According to ML-r2SCAN+rVV10 with HSE06 band edges, a hexagonal MoSe2(0001)/rhombohedral CaCO3(10-14) stack has an E_v(MoSe2) - E_v(CaCO3) of 2.05 eV.

According to ML-r2SCAN with HSE06 band edges, ZrRh3 on N-terminated diamond(110) (remark: this method failed a lab check) has a Φ_Bn of 2.65 eV.

At the ML-r2SCAN+rVV10 on a learned potential's paths level, Ir vacancy hopping in cubic IrSbS [P213] (ion charge: 2, path: the easiest) shows a migration energy barrier of 3.09 eV.

According to ML-r2SCAN meta-GGA, UAuSn [P63mc] has a predicted bandgap energy of 0.00 eV.

According to ML-r2SCAN meta-GGA, rhombohedral SnGa2CdO6 [R3] (absolute temperature 300 K) has an isotopically pure lattice thermal conductivity of 6.5 W m-1 K-1.

According to ML-r2SCAN+rVV10, Sc5PN4 [I4/m] has a compression modulus of 182 GPa.

According to ML-r2SCAN meta-GGA, orthorhombic Al3Cr3B4 [Amm2] has a modulus of rigidity of 164 GPa.

At the ML-r2SCAN meta-GGA level, neutral v_Mn in tetragonal HgMn2TeSe4 [I-42m] (Mn-rich growth conditions) shows a defect formation energy of 2.73 eV.

According to ML-r2SCAN+rVV10, tetragonal Ba2ZrO4(001) on an orthorhombic Sb2S3(100) substrate (remark: this method failed a lab check) has a work of separation W_sep of 0.33 J m-2.

According to ML-r2SCAN+rVV10, YInTe3 [Ama2] has an enthalpy of formation of -1.02 eV per atom.

At the ML model of a dielectric-dependent hybrid+SOC level, K0.5Ag0.5TaO3/BiGaO3 on PbTiO3(001) (remark: this method failed a lab check) shows an E_v(K0.5Ag0.5TaO3) - E_v(BiGaO3) of -0.66 eV.

At the ML-r2SCAN with hybrid band edges level, amorphous Si1O0.8N0.8 on InSb (remark: a learned potential made the glass; this method failed a lab check) shows a conduction band offset (barrier for electrons) of 4.03 eV.

At the ML-r2SCAN meta-GGA level, monoclinic ReSb5O28Se4 [P21/c] shows a modulus of rigidity of 43.5 GPa.

At the ML model of the study of a defect (r2SCAN, against HSE06's band edges) level, H_i in cubic PdSi64 [P-43m] (remark: further charges may be stable) shows a formation energy of the defect with the Fermi level at mid-gap, under growth conditions that favour it of 1.47 eV.

At the ML-r2SCAN meta-GGA level, paired Li-on-Mg and Mg-on-Li antisites in monoclinic MgLiCs2AsSe [C2/m] (charge: 0) shows a formation energy of a close antisite pair of 0.46 eV.

According to ML-r2SCAN with HSE06's shift, a-AlON (47.8 at.% Al, 13 at.% O and 39.1 at.% N) (remark: a learned potential made the glass; this method failed a lab check) has a predicted E_Tauc of 3.91 eV.

At the ML-HSE06 hybrid DFT level, tetragonal Au14Sn8Cd7Se2S28 [P-42c] shows an enthalpy of formation of -0.37 eV per atom.

According to ML-r2SCAN+rVV10, Tl(0001) on VN(001) (rock salt type) (remark: this method failed a lab check) has a work of separation W_sep of 0.89 J m-2.

At the ML-r2SCAN meta-GGA level, tetragonal TaScSi2O8 [I-4m2] shows a valence-band hole effective mass of 2.55 m0.

According to ML-r2SCAN+rVV10 with HSE06 band edges, tetragonal InGaP2(112) [zincblende (110)] contacted by cubic Ir(100) (remark: this method failed a lab check) has a Φ_Bn of 0.71 eV.

According to ML-r2SCAN meta-GGA, Fe-B-Al-Ta metallic glass (23 at.% B, 21 at.% Al and 3 at.% Ta, balance Fe) (remark: a learned potential made the glass) has a dens. of 6.49 g/cc.

At the ML-HSE06 with spin-orbit coupling where it matters, averaged at 300 K, over all directions level, monoclinic CdMnSeS [Pc] shows a direction-averaged hole mass from HSE06 of 1.25 m0.

According to ML-r2SCAN with HSE06 band edges, Li_Hg in rhombohedral PtZnHg3O6 [R-3c] (growth conditions giving the lowest defect formation energy) (remark: further charges may be stable) has a defect formation energy at mid-gap of 0.91 eV.

According to ML-HSE06 hybrid DFT, triclinic Zr15O32F24 [P1] has a predicted bandgap energy of 4.37 eV.